The following values are all machine-learning estimates of the named functional's results, rather than calculations or measurements. Some random noise has been added.

Evaluating the interfacial work of separation for the Cu(111)/Co2Si-type Ni2Si(210) stack with H at a coverage of 0.18 ML between the layers (remark: this method has passed no lab check, and failed one on pairs that react) with estimated r2SCAN+rVV10 gives 3.0 J/m2.
Turning to the Ru(0001)/Zr-ended CaZrO3(010) (orthorhombic perovskite structure) junction incorporating Mn impurities at 5.2e14 cm⁻² (remark: this method failed a lab check: a work of adhesion's change between two substrates), the estimated r2SCAN+rVV10 interfacial work of separation (both surfaces relaxed, impurity retained by the one that binds it more strongly) amounts to 2.4 J/m².
Within estimated r2SCAN+rVV10, the work of separation after relaxation for HfO2(100) (polar orthorhombic hafnia structure) coated with TiN(001), with N at an areal density of 11.9 nm^-2 at the boundary (remark: this method failed a lab check: a work of adhesion's change between two substrates) comes to 0.50 J/m2.
If estimated r2SCAN+rVV10 is used for Pb-ended PbTiO3(100) (tetragonal perovskite structure) coated with Re(0001), with O at 0.70 monolayer coverage at the boundary (remark: this method failed a lab check: a work of adhesion's change between two substrates), the resulting relaxed interfacial work of separation is 0.6 J/m².
In the case of the Ru(0001)/andalusite-type Al2SiO5(001) interface with B at 12.3 atoms per nm² (remark: not checked against measurements), the relaxed film-substrate work of separation from estimated r2SCAN is 0.90 J/m2.
Applied to an overlayer of Cu(001) on ζ-Fe2N-type W2C(111) with 1.2e15 atoms/cm² of H at the buried interface (remark: this method has passed no lab check, and failed one on pairs that react), estimated r2SCAN+rVV10 gives the relaxed interfacial work of separation as 2.19 J/m2.
The estimated r2SCAN data give the work of separation for an interface holding a sheet density of 5.7e14 F atoms per cm² between Sn(100) and C54-type TiSi2(010) (remark: not checked against measurements) as about 0.4 J/m2.
For Sr(111) deposited over Ti at a coverage of 0.56 ML on anti-CdI2-type Ta2C(01-11) (remark: not checked against measurements), the relaxed separation work (lower of the values for leaving the impurity on the film or on the substrate) expected from estimated r2SCAN is 1.56 J/m2.
At the estimated r2SCAN+rVV10 level, the relaxed separation energy per unit area for the interface between Cd(0001) and B-ended AlB2(0001) (aluminium diboride structure) containing 12.9 atoms/nm² of F (remark: this method has passed no lab check, and failed one on pairs that react) is 0.6 J/m2.
The estimated r2SCAN+rVV10 value of the work of separation for the Rh(001)/AlF3(10-10) (rhombohedral trifluoride structure) stack with a sheet density of 4.2e14 C atoms per cm² between the layers (remark: this method failed a lab check: a work of adhesion's change between two substrates) is 0.2 J/m2.
The entry for Au(111)/C49-type TiSi2(010) with 0.56 ML of S between film and substrate (remark: not checked against measurements) records the estimated r2SCAN relaxed interfacial work of separation as 0.1 J/m².
Density functional theory with estimated r2SCAN puts the relaxed separation work (lower of the values for leaving the impurity on the film or on the substrate) for an overlayer of Sn(100) on delafossite-type PdCoO2(01-12) with 1/2 ML of H at the buried interface (remark: not checked against measurements) at 0.64 J/m².
The estimated r2SCAN prediction for the relaxed adhesion energy (work per area to split the interface, minimized over which surface keeps the impurity) of the TiN(001)/Ti-ended aluminium diboride-type TiB2(0001) junction incorporating O at 9.5 atoms per nm² (remark: not checked against measurements) is 1.4 J/m².
For molybdenum disilicide-type MoSi2(001) covered first with 2.9e14 atoms/cm² of N and then with Pb(111) (remark: this method has passed no lab check, and failed one on pairs that react), estimated r2SCAN+rVV10 gives the separation energy per unit area (after relaxation, impurity kept on the side that minimizes the energy) as 1.2 J/m².
The value we adopt for the estimated r2SCAN interfacial work of separation of the In(101)/Al-ended aluminium diboride-type AlB2(0001) interface with 5.7e14 atoms/cm² of H (remark: not checked against measurements) is 0.54 J/m².
For a system consisting of an overlayer of Sb(0001) on ruthenium diboride-type RuB2(110) with S at 2.25 monolayer coverage at the buried interface (remark: this method has passed no lab check, and failed one on pairs that react), the estimated r2SCAN+rVV10 film-substrate work of separation (including relaxation, with the impurity remaining on the surface where it is more stable) is 0.7 J/m2.
Here the work of adhesion (energy per area to part the interface into relaxed surfaces, leaving the impurity where the energy is lower) for a layer of Mo(110) on a substrate of matlockite-type LaOCl(001) with 7.1 atoms/nm² of Cl sandwiched between them (remark: this method failed a lab check: a work of adhesion's change between two substrates) is given by estimated r2SCAN+rVV10 as 0.29 J/m².
Question: For orthorhombic perovskite-type LaGaO3(100) coated with Cu(111), with 6.2e14 F atoms per square centimetre at the boundary (remark: not checked against measurements), what is the relaxed film-substrate work of separation in estimated r2SCAN? Answer: 1.47 J/m2.
